Estimated by a model fitted to DFT

Q: What does surrogate HSE06 hybrid DFT give for a Cd–Hf defect pair (Cd_La–Hf_La) in rhombohedral AlLaO3 (remark: shallow levels aren't counted)?
A: The acceptor level (0/-) above Ev is 5.01 eV.

Q: What does estimated HSE06 hybrid DFT give for a B–Y defect pair (B_C–Y_C) in 4H-SiC (P6_3mc) (remark: shallow levels aren't counted)?
A: The acceptor level (0/-) above Ev is 1.89 eV.

Q: What does ML-estimated r2SCAN meta-GGA give for migration of the vanadium interstitial in zircon-type ZrSiO4 (q = +2)?
A: The migration barrier is 0.91 eV.

Q: What does ML-estimated HSE06 hybrid DFT give for I on N's site next to S on N's site in β-Si3N4 (P63/m) (remark: shallow levels aren't counted)?
A: The transition level (+/-) above Ev is 4.3 eV.